| Formula | Theory | Remark | Electron Schottky barrier [eV] |
|---|---|---|---|
| Re(101̄0) contact to 1L WSe₂ | ML-r2SCAN+rVV10 with HSE06 band edges | this method failed a lab check | 0.75 |
| monolayer BiOBr on CoSi2(111) | ML-r2SCAN+rVV10 with HSE06 band edges | this method failed a lab check | 0.07 |